Machine-learned estimates follow: all values approximate what the named method would give, and none is a calculation or measurement. Some random noise has been added.

For Co at an interstitial site at the interface of ZrSi2 on SiGe(001) (remark: an idealized interface), the ML-estimated r2SCAN segregation energy (final minus initial energy as the dopant leaves the semiconductor interior for the best interface site) is -3.16 eV.
Question: For the Hf2Cu/Ge(001) interface with an interstitial Cu atom (remark: an idealized interface), what is the dopant segregation energy (best interface site relative to the semiconductor interior, negative if the interface is preferred) in ML-estimated r2SCAN? Answer: -2.1 eV.
System: an extra O atom between lattice sites at an interface site in the Mg/Si(110) stack (remark: an idealized interface); functional: ML-estimated r2SCAN; segregation energy (best interface site versus semiconductor bulk, negative values favour pile-up): about -1.8 eV.
As for one Zr atom in an interstitial position at an interface site in the Nb5Si3/Ge(111) stack (remark: an idealized interface), the segregation energy (minimum dopant energy over interface sites minus its energy within the semiconductor) with ML-estimated r2SCAN comes out at -2.59 eV.
[ML-estimated r2SCAN] The segregation energy per atom (most stable interface position minus a position inside the semiconductor) for the Be-on-Si substitution located at the SiGe(110)/PdSi boundary (remark: an idealized interface) is -1.4 eV.
For the segregation energy (final minus initial energy as the dopant leaves the semiconductor interior for the best interface site) of As on the Si sublattice at the buried interface of Mo3Ge (A15)-covered Si(001) (remark: an idealized interface), ML-estimated r2SCAN yields -0.9 eV.
